Rough figures, taken from calculations and perturbed at random

zircon-type ZrSiO4, Y substituting for Zr paired with Y in place of one Zr atom by approximate HSE06 -> binding energy for E_F pinned at mid-gap -0.65 eV
bixbyite In2O3 (Ia-3), Sn atom occupying an In site next to Sn at an In site by approximate HSE06 -> binding energy evaluated at the host's own trapped hole's level -0.52 eV
4H-SiC (P63mc), nearest-neighbor pair of a C_i interstitial and substitutional Ge on the Si sublattice by approximate HSE06 -> binding energy for E_F pinned at the conduction band's bottom -0.18 eV
anatase TiO2, Nb substituting for Ti with Y on the Ti sublattice as its nearest neighbour by approximate HSE06 -> binding energy for all-neutral constituents 2.72 eV
InGaZnO4 (P2/m), vacant Zn site beside N on the O site, an ordered alloy by approximate HSE06 (remark: the host may rearrange around N_O–v_Zn(+5); N_O–v_Zn(+5) may not be converged; N_O–v_Zn can rearrange into a lower defect; N_O(+4) may not be converged; the host may rearrange around v_Zn(+1); a lower state of v_Zn(+1) may be missing) -> reaction energy gain for N_O(+4) + v_Zn(+1) → N_O–v_Zn(+5) 3.53 eV
HfZrO4 (Pc), F_O substitution paired with scandium replacing a hafnium atom, an ordered alloy by approximate HSE06 -> complex binding energy for total charge 0 0.28 eV
Cu2O (Pn-3m), O monovacancy adjacent to Na occupying one Cu site by approximate HSE06 -> association energy for Na_Cu(0) + v_O(0) → Na_Cu–v_O(0) -0.7 eV
rhombohedral LaAlO3, Ca on La's site next to a vacancy of O by approximate HSE06 -> binding energy (positive if they attract) (Ca_La(-1) + v_O(0) → Ca_La–v_O(-1)) -0.13 eV